Neural-network predictions for possibly hypothetical materials

an ML model of the study of a defect (r2SCAN, against HSE06's band edges) run on Nb3 O24 Sc11 [#1], Ba incorporated on the Sc sublattice (Ba_Sc) (remark: further charges may be stable) finished: formation energy of the defect with the Fermi level at mid-gap, under growth conditions that favour it = 2.58 eV
an ML model of the study of a defect (r2SCAN, against HSE06's band edges) run on Bi4 O11 Ta2 [#2], C incorporated on the O sublattice (C_O) (remark: further charges may be stable) finished: formation energy of the defect with the Fermi level at mid-gap, under growth conditions that favour it = 4.66 eV
an ML model of the study of a defect (r2SCAN, against HSE06's band edges) run on scheelite-type hafnium germanate, H interstitial (H_i) (remark: further charges may be stable) finished: formation energy of the defect with the Fermi level at mid-gap, under growth conditions that favour it = 1.33 eV
ML-r2SCAN+rVV10 with HSE06 band edges run on Al2 In1 Sb3 [#9], Mg incorporated on the Al sublattice (Mg_Al), in the growth that favours it most (remark: further charges may be stable) finished: defect formation enthalpy with the Fermi energy at midgap = 0.10 eV